Values estimated by a neural network for known or invented materials (not calculations)

Crystal; Functional; Remark; Result
CaCN2(01-12)/Ba2ZrO4(001) heterostructure; ML-r2SCAN+rVV10 with HSE06 band edges; -; valence band offset (CaCN2 relative to Ba2ZrO4) 0.35 eV
trigonal Si3N4(10-10)/BaAs2O6(10-12) (P-31m) heterostructure; ML-r2SCAN+rVV10 with HSE06 band edges; -; valence band offset (Si3N4 relative to BaAs2O6) 2.48 eV
Cs2PtCl6(111)/YCuS2(100) heterostructure; ML-r2SCAN+rVV10 with HSE06 band edges; -; valence band offset (Cs2PtCl6 relative to YCuS2) -1.85 eV
I4/m XeIF7(001) on F-43m CuI(110); ML-r2SCAN+rVV10 with HSE06 band edges; -; valence band offset (XeIF7 relative to CuI) -3.53 eV
P63/mmc LiO(0001) on F-43m ScNiSb(100); ML-r2SCAN+rVV10 with HSE06 band edges; -; valence band offset (LiO relative to ScNiSb) -1.71 eV
LiCl(100)/CaCrO4(101) heterostructure; ML-r2SCAN+rVV10 with HSE06 band edges; -; valence band offset (LiCl relative to CaCrO4) 0.42 eV
I41/amd ThSiO4(100) on C2/m In2Ge2O7(010); ML-r2SCAN+rVV10 with HSE06 band edges; -; valence band offset (ThSiO4 relative to In2Ge2O7) 0.16 eV
Se(10-10)/YScO3(001) heterostructure; ML-r2SCAN+rVV10 with HSE06 band edges; -; valence band offset (Se relative to YScO3) 1.28 eV
SiO2(100) (P4_12_12)/AlGaAs2(112) [zincblende (110)] heterostructure; ML-r2SCAN+rVV10 with HSE06 band edges; -; valence band offset (SiO2 relative to AlGaAs2) -3.39 eV
BaS(100)/hexagonal GaN(10-10) heterostructure; ML-r2SCAN+rVV10 with HSE06 band edges; -; valence band offset (BaS relative to GaN) -0.06 eV
I41/a CaMoO4(112) on Pm-3m Rb3OCl(100); ML-r2SCAN+rVV10 with HSE06 band edges; -; valence band offset (CaMoO4 relative to Rb3OCl) -3.02 eV
InS(100)/Sc2Se3(001) heterostructure; ML-r2SCAN+rVV10 with HSE06 band edges; -; valence band offset (InS relative to Sc2Se3) -1.39 eV
La2O2S(0001)/KCuO2(110) heterostructure; ML-r2SCAN+rVV10 with HSE06 band edges; -; valence band offset (La2O2S relative to KCuO2) 1.02 eV
BeSe(110)/Sb2Se3(100) heterostructure; ML-r2SCAN+rVV10 with HSE06 band edges; -; valence band offset (BeSe relative to Sb2Se3) -0.30 eV
NbFeSb(100)/BaSnO3(100) heterostructure, coincidence cell 3; ML-r2SCAN+rVV10 with HSE06 band edges; -; valence band offset (NbFeSb relative to BaSnO3) 2.35 eV
MnTe(0001)/CuGaSe2(110) heterostructure; ML-r2SCAN+rVV10 with HSE06 band edges; -; valence band offset (MnTe relative to CuGaSe2) 0.12 eV
SrGeTeO6(11-20)/Ba2ZnN2(001) heterostructure, coincidence cell 2; ML-r2SCAN+rVV10 with HSE06 band edges; -; valence band offset (SrGeTeO6 relative to Ba2ZnN2) -3.97 eV
Pnnm FeSe2(001) on Pm-3m Ca3SnO(110); ML-r2SCAN+rVV10 with HSE06 band edges; -; valence band offset (FeSe2 relative to Ca3SnO) -1.00 eV
rhombohedral LaAlO3(11-20)/KMgF3(110) heterostructure; ML-r2SCAN+rVV10 with HSE06 band edges; -; valence band offset (LaAlO3 relative to KMgF3) 3.29 eV
LiZnP(110)/SiC2N4(100) heterostructure; ML-r2SCAN+rVV10 with HSE06 band edges; -; valence band offset (LiZnP relative to SiC2N4) 2.38 eV
cubic C(111)/Pb3O4(100) heterostructure; ML-r2SCAN+rVV10 with HSE06 band edges; -; valence band offset (C relative to Pb3O4) -0.35 eV
Bi2Te3(0001)/cubic SrZrO3(100) heterostructure, coincidence cell 4; ML-r2SCAN+rVV10 with HSE06 band edges; -; valence band offset (Bi2Te3 relative to SrZrO3) 0.72 eV
SrS(100)/Bi12GeO20(100) heterostructure; ML-r2SCAN+rVV10 with HSE06 band edges; -; valence band offset (SrS relative to Bi12GeO20) 0.94 eV
RbErO2(10-14)/cubic HfO2(110) heterostructure; ML-r2SCAN+rVV10 with HSE06 band edges; 4f levels left out; valence band offset (RbErO2 relative to HfO2) -0.58 eV
Pm-3m Mg3NF3(100) on Pca21 ZrO2(100); ML-r2SCAN+rVV10 with HSE06 band edges; -; valence band offset (Mg3NF3 relative to ZrO2) 1.32 eV
BaMg2Sb2(10-11)/BaS3(001) heterostructure, coincidence cell 2; ML-r2SCAN+rVV10 with HSE06 band edges; -; valence band offset (BaMg2Sb2 relative to BaS3) 1.99 eV
RuTe2(111)/SiC(111)A (F-43m) heterostructure, coincidence cell 3; ML-r2SCAN+rVV10 with HSE06 band edges; -; valence band offset (RuTe2 relative to SiC) 0.63 eV
PbTe(110)/SrBi2Ta2O9(110) heterostructure; ML-r2SCAN+rVV10 with HSE06 band edges; -; valence band offset (PbTe relative to SrBi2Ta2O9) 2.75 eV
ZnSiAs2(100)/SrS2(001) heterostructure, coincidence cell 3; ML-r2SCAN+rVV10 with HSE06 band edges; -; valence band offset (ZnSiAs2 relative to SrS2) 0.11 eV
LiTa3O8(010)/B(01-12) heterostructure; ML-r2SCAN+rVV10 with HSE06 band edges; -; valence band offset (LiTa3O8 relative to B) -4.10 eV
P63/mmc LaSeF(10-10) on P3m1 CuScS2(11-20); ML-r2SCAN+rVV10 with HSE06 band edges; -; valence band offset (LaSeF relative to CuScS2) -0.79 eV
InSe(0001) (P6_3/mmc)/Ba2PbO4(001) heterostructure; ML-r2SCAN+rVV10 with HSE06 band edges; -; valence band offset (InSe relative to Ba2PbO4) -0.28 eV